compound & space group & functional & enthalpy of formation [eV atom⁻¹] \\
\hline
Na2CsPSe4 & I-4 & ML-r2SCAN+rVV10 & -0.94 \\
C$_{14}$H$_{13}$N$_{3}$O & P2$_{1}$ & ML-r2SCAN+rVV10 & -0.04 \\